Estimates for ideal, clean interfaces

[ML-estimated r2SCAN+rVV10] cubic niobium (100)/trigonal SrGeTeO6 (11-20) interface (remark: this method failed a lab check: work of separation): interfacial work of separation = 3.9 J m-2
[ML-estimated r2SCAN+rVV10] SrO-terminated cubic perovskite-structured strontium titanate (001)–palladium (111) interface (remark: this method failed a lab check: a work of adhesion's change between two substrates): interfacial work of separation = 1.1 J m-2
[ML-estimated r2SCAN+rVV10] cubic palladium diarsenide (111)/cubic aluminum antimonide (111)B interface (remark: this method failed a lab check: work of separation): interfacial work of separation = 1.7 J m-2
[ML-estimated r2SCAN+rVV10] cubic lithium (110)/cubic rhodium (110) interface: interfacial work of separation = 3.3 J m-2
[ML-estimated r2SCAN+rVV10] tetragonal zinc fluoride (110)/monoclinic hafnium triselenide (001) interface: interfacial work of separation = 0.3 J m-2
[ML-estimated r2SCAN+rVV10] cubic gallium arsenide (100)/cubic platinum diphosphide (100) interface: interfacial work of separation = 1.9 J m-2
[ML-estimated r2SCAN+rVV10] P4/mmm TiAl(001) on Fd-3m SrPd2(110): interfacial work of separation = 3.5 J m-2
[ML-estimated r2SCAN+rVV10] cubic sodium chloride (110)/cubic gallium arsenide (100) interface: interfacial work of separation = 0.5 J m-2
[ML-estimated r2SCAN+rVV10] hexagonal Ti2AlN (0001)/cubic Sc3InN (110) interface: interfacial work of separation = 2.3 J m-2
[ML-estimated r2SCAN+rVV10] cubic LaPt2 (110)/orthorhombic calcium metaniobate (100) interface (remark: this method failed a lab check: work of separation): interfacial work of separation = 1.8 J m-2
[ML-estimated r2SCAN+rVV10] aluminium diboride-structured magnesium diboride (10−11)–iridium (001) interface (remark: this method has passed no lab check, and failed one on pairs that react): interfacial work of separation = 4.6 J m-2
[ML-estimated r2SCAN+rVV10] tetragonal AlInAs2 (100) [zincblende (110)]/tetragonal AlGaAs2 (112) [zincblende (110)] interface: interfacial work of separation = 1.9 J m-2
[ML-estimated r2SCAN+rVV10] hexagonal AlTi4N3 (0001)/tetragonal tin dioxide (100) interface (remark: this method failed a lab check: work of separation): interfacial work of separation = 5.2 J m-2
[ML-estimated r2SCAN+rVV10] Ti-terminated 211 MAX-structured titanium tin carbide (0001)–magnesium (0001) interface (remark: this method has passed no lab check, and failed one on pairs that react): interfacial work of separation = 2.6 J m-2
[ML-estimated r2SCAN+rVV10] Cmcm Fe3Al2Si4(001) on P-3m1 HfS2(0001) (remark: this method failed a lab check: work of separation): interfacial work of separation = 1.3 J m-2
[ML-estimated r2SCAN+rVV10] cubic Mo3Al2C (100)/hexagonal titanium monoselenide (10-10) interface: interfacial work of separation = 2.8 J m-2
[ML-estimated r2SCAN+rVV10] trigonal CaCd2Sb2 (0001)/rhombohedral barium hexafluorosilicate (11-20) interface: interfacial work of separation = 0.3 J m-2
[ML-estimated r2SCAN+rVV10] Pm-3m PrMg(110) on Fd-3m ScNi2(110): interfacial work of separation = 3 J m-2
[ML-estimated r2SCAN+rVV10] cubic aluminum (111)/tetragonal ditantalum silicide (112) interface: interfacial work of separation = 3.7 J m-2
[ML-estimated r2SCAN+rVV10] tetragonal dimolybdenum nitride (101)/orthorhombic RuGa2 (001) interface (remark: this method failed a lab check: work of separation): interfacial work of separation = 3.9 J m-2
[ML-estimated r2SCAN+rVV10] Pa-3 PdSb2(110) on I-4 BAsO4(100) (remark: this method failed a lab check: work of separation): interfacial work of separation = 0.6 J m-2
[ML-estimated r2SCAN+rVV10] tetragonal titanium aluminide (001)/cubic potassium fluoride (100) interface (remark: this method failed a lab check: work of separation): interfacial work of separation = 0.4 J m-2
[ML-estimated r2SCAN+rVV10] rhombohedral Sb2TeSe2 (0001)/tetragonal bismuth oxyselenide (112) interface: interfacial work of separation = 0.3 J m-2
[ML-estimated r2SCAN+rVV10] cubic NdCd (111)/cubic ScAuSn (110) interface (remark: this method failed a lab check: work of separation): interfacial work of separation = 2.2 J m-2